Estimates, from a fitted model

# ML-estimated conductivity effective mass of electrons [m₀]; ML-estimated enthalpy of formation from the elements [eV/atom]
Al0.2In0.8N = 0.116 -0.38
Al0.2MgIn1.8Te4 = 0.205 -0.60
Pb0.53Sn0.47Se = 0.069 -0.46
PdCl = 1.29 -0.47
MgGeAs2 = 0.096 -0.34
Au0.4Y0.6S2 = 0.72 -1.16
PrInS3 = 0.55 -1.56
Zn0.422Ga0.413S0.96Se0.04 = 0.255 -0.99
Zn0.092Cd1.058In1.7Sn0.15O4 = 0.216 -1.74
ZnFeInO4 = 2.58 -1.82
ZnK3Br5 = 0.413 -1.79
K2Al3InHg2As6 = 0.165 -0.45
Ca5Sn2Sb6 = 0.235 -0.83
Cd1.45In0.95Ga0.15Sn0.45O4 = 0.202 -1.70
Pb0.91Sn0.09Se = 0.0477 -0.49
AgH = 0.496 0.19
ZnSrSe2 = 0.254 -1.53
Bi2SrK6S7 = 1.05 -1.22
SbGeBr = 0.335 -0.32
ISb = 0.221 -0.20
Pb0.99Eu0.01Te = 0.055 -0.38
Co0.97La0.03SnO3 = 0.339 -1.72
Sn0.9468Ge0.0498Te = 0.089 -0.30
SbTeCl = 0.286 -0.45
Co3Nd2Se6S = 1.23 -1.11
Ag3Ca5P3F4 = 0.317 -2.12
TiCs2Br4 = 10.0 -1.83
Mg4AuP2N7 = 0.54 -0.89
Cd0.12Hg0.88Te (F-43m) = 0.0288 -0.20
La2GeTeS4 = 1.28 -1.65